Machine-learning estimates, not calculations

| Formula | Method | Remark | Result |
|---|---|---|---|
| Al3Sc (111) in contact with corundum-type Al2O3 (11−20) | ML-r2SCAN+rVV10 | this method failed a lab check: a work of adhesion's change between two substrates | interface separation energy 1.26 J m⁻² |
| TaRuSb (110) deposited on La2Zr2O7 (110) | ML-r2SCAN+rVV10 | - | work of separation per unit area 1.13 J m⁻² |
| CoPt (001) deposited on FeAl6 (100) | ML-r2SCAN+rVV10 | - | work of separation per unit area 4.46 J m⁻² |
| Fd-3m LaNi2(110) on Fddd Sc2Te3(001) | ML-r2SCAN+rVV10 | this method failed a lab check: work of separation | work of separation per unit area 1.7 J m⁻² |
| I41/amd Sn(101) on I4/mmm Ba2ZnN2(110) | ML-r2SCAN+rVV10 | this method failed a lab check: work of separation | work of separation per unit area 1.01 J m⁻² |
| ZrTe2 (0001) deposited on Na (111) | ML-r2SCAN+rVV10 | - | work of separation per unit area 0.87 J m⁻² |
| CaTiO3 (010) deposited on YN (100) | ML-r2SCAN+rVV10 | - | work of separation per unit area 1.36 J m⁻² |
| I4/m Hf5Te4(110) on F-43m HfPdSn(110) | ML-r2SCAN+rVV10 | this method failed a lab check: work of separation | work of separation per unit area 1.62 J m⁻² |
| Si (100) deposited on MoO3 (100) | ML-r2SCAN+rVV10 | - | work of separation per unit area 3.5 J m⁻² |
| P63/m Ti3Se4(10-10) on I41/a HfGeO4(001) | ML-r2SCAN+rVV10 | this method failed a lab check: work of separation | work of separation per unit area 1.26 J m⁻² |
| Sb2Te (0001) deposited on tetragonal ZrO2 (101) | ML-r2SCAN+rVV10 | this method failed a lab check: work of separation | work of separation per unit area 0.35 J m⁻² |
| Pb (100) deposited on CrB4 (101) | ML-r2SCAN+rVV10 | - | work of separation per unit area 1.5 J m⁻² |